Predictions of a model fitted to DFT for materials that may not exist (not first-principles results)

Hg3AsI2Cl (space group Pm)
functional: ML-r2SCAN+rVV10
mean electron mass: 0.171 electron masses

Fr2Na2VMoCl11 (space group P4/mmm)
functional: ML-r2SCAN+U+rVV10
mean electron mass: 7.9 electron masses